Estimated by a model fitted to DFT

Compound, Symmetry, Case, Theory, Remark, Result
HfO2 (hafnium oxide), "Pca21, #29", Ba–La complex (Ba_Hf–La_Hf), ML-predicted HSE06, shallow levels aren't counted, transition level (-/3-) below E_c 4.43 eV
4H-silicon carbide, -, In–Co complex (In_Si–Co_i), ML-HSE06, -, E_b (energy released on pairing) for E_F at midgap 0.71 eV